# Approximate values from a learned model for real and hypothetical materials (not simulated directly)

With ML-DFT-r2SCAN, we obtain for Ba2PtAgN (space group P4/mmm) a reflectance at a wavelength of 633 nm of 39 %.
With ML-DFT-r2SCAN, we obtain for orthorhombic Pt8 Sb2 Ti1 (space group Immm) a reflectance at a wavelength of 633 nm of 61 %.
With ML-DFT-r2SCAN, we obtain for rhombohedral Cu4 Pt1 (space group R-3m) a reflectance at a wavelength of 633 nm of 70 %.
With ML-DFT-r2SCAN, we obtain for tetragonal Ce1 Ge2 Mg2 (space group I4/mmm) a reflectance at a wavelength of 633 nm of 51 %.
With ML-DFT-r2SCAN, we obtain for cubic Co1 Ga4 Ir3 Mg4 Ni4 (space group F-43m) a reflectance at a wavelength of 633 nm of 60 %.
Calculations on Sc2Ni2Al3 (space group C2/m) with ML-DFT-r2SCAN yield a reflectance at a wavelength of 633 nm of 53 %.
With ML-DFT-r2SCAN, we obtain for rhombohedral Ca4 N1 Zn4 (space group R-3) a reflectance at a wavelength of 633 nm of 56 %.
Calculations on orthorhombic Co2 Ge2 Zn1 (space group Pmmn) with ML-DFT-r2SCAN yield a reflectance at a wavelength of 633 nm of 48 %.
With ML-DFT-r2SCAN, we obtain for tetragonal Ir4 Mg3 Nb1 (space group P4/mmm) a reflectance at a wavelength of 633 nm of 54 %.
Calculations on rhombohedral As1 P1 Y2 (space group R-3m) with ML-DFT-r2SCAN yield a reflectance at a wavelength of 633 nm of 37 %.
Calculations on hexagonal Ga1 In4 Sb2 Zn2 (space group P-62m) with ML-DFT-r2SCAN yield a reflectance at a wavelength of 633 nm of 80 %.
Calculations on monoclinic Bi8 Co1 Cu2 (space group C2/m) with ML-DFT-r2SCAN yield a reflectance at a wavelength of 633 nm of 65 %.